Ca3In2W2O12 (space group #1) by ML-DFT-HSE06 => predicted E_g 4.49 eV
Mg-P-Ni glass (14 at.% P and 9 at.% Ni, balance Mg) by ML-DFT-r2SCAN (remark: a learned potential made the glass) => E_form -0.17 eV atom⁻¹
(21-31) ScSnH4Pt4 surface (space group #187) by ML-r²SCAN+rVV10 => surface formation energy 1.03 J/m^2
(001) NaBa2IO6 surface (space group #14), from the bulk band edges by ML-DFT-r2SCAN => valence band maximum below the vacuum level 4.26 eV
PdSnS3 (space group Cmmm) by ML-r²SCAN+rVV10 and HSE06 => ε_∞ 7.52
ordered Sr0.5Ca0.5PtSn (space group #123) by ML-DFT-r2SCAN => predicted E_g 0.00 eV
Ca4Nb3Ga5Bi2O13 (space group #38) by ML-DFT-HSE06 => predicted E_g 0.12 eV
Ta2RePd (space group P42/mmc) by ML-DFT-r2SCAN => modulus of elasticity in shear 94 GPa
amorphous tantalum zirconium silicon titanium oxide (Zr/(Ta+Zr+Si+Ti) = 0.35, Si/(Ta+Zr+Si+Ti) = 0.17, Ti/(Ta+Zr+Si+Ti) = 0.11) by ML-r²SCAN+rVV10 (remark: a learned potential made the glass) => Young's modulus 99 GPa
HfF4 (space group I4/mmm) by ML-r²SCAN+rVV10 => formation energy from the elements -3.92 eV atom⁻¹
Ti3SnO7 (space group P21/m) by ML-DFT-HSE06 => ε_∞ 5.70
GaAs (space group #216), single Ga ↔ As site swap, charge: 0 by ML-DFT-r2SCAN => E_f (close antisite pair) 2.27 eV
Pb2Pt3O8 (space group #12), vacancy-mediated Pb self-diffusion, ion charge: 2, path: the easiest by ML-r²SCAN+rVV10 on a learned potential's paths => migration barrier E_m 1.38 eV
BaSnO3(100) with a MgTiO3(0001) overlayer by ML-r²SCAN+rVV10 with HSE06 band edges => barrier height for holes going from MgTiO3 to BaSnO3 -1.02 eV
amorphous indium silicon tungsten oxide (Si/(In+Si+W) = 0.34, W/(In+Si+W) = 0.21) by ML-DFT-r2SCAN (remark: a learned potential made the glass) => DC dielectric constant 10.0
Li7AmO6 (space group #146), Cl atom occupying an O lattice site by ML-DD-RSH-CAM (remark: further charges may be stable) => (0/−1) acceptor level above the valence band 4.14 eV
C7H7PaO5S (space group #2) by ML-r²SCAN+rVV10 => effective mass (holes) 4.5 m_e
ZrRu(100)/SrSiO3(11-1) interface by ML-r²SCAN+rVV10 with HSE06 band edges (remark: this method failed a lab check) => electron injection barrier 1.38 eV
Ca2ZrN3 (space group I4/mmm) by ML-r²SCAN, quasi-harmonic to first order => α_V/3 at 300 K (r2SCAN) 10.9 ppm/K
amorphous titanium aluminum bismuth oxide (Al/(Ti+Al+Bi) = 0.22, Bi/(Ti+Al+Bi) = 0.04) by ML-r²SCAN with HSE06's shift (remark: a learned potential made the glass; this method failed a lab check) => predicted Tauc band gap 4.00 eV
(101) MgSnAs2 surface (space group #122), from the bulk band edges by ML-DFT-HSE06 => valence band maximum below the vacuum level 4.91 eV
YB12(111)/La2SiO5(010) interface by ML-r²SCAN+rVV10 with HSE06 band edges (remark: this method failed a lab check) => electron injection barrier 2.90 eV
amorphous bismuth lanthanum tungsten germanium oxide (La/(Bi+La+W+Ge) = 0.36, W/(Bi+La+W+Ge) = 0.14, Ge/(Bi+La+W+Ge) = 0.07) by ML-r²SCAN+rVV10 (remark: a learned potential made the glass) => volumetric mass density 7.11 g/cm^3
amorphous As16Te37Se47 by ML-r²SCAN+rVV10 (remark: a learned potential made the glass) => Young's modulus 16.1 GPa